Machine-learning estimates, not calculations

Crystal & Case & Method & Remark & Transition level for -1/-2 relative to the VBM [eV] \\
\hline
bulk 2H-MoS2 & W in place of one Mo atom beside an Al_Mo substitution & estimated HSE06 & shallow levels aren't counted & 0.51 \\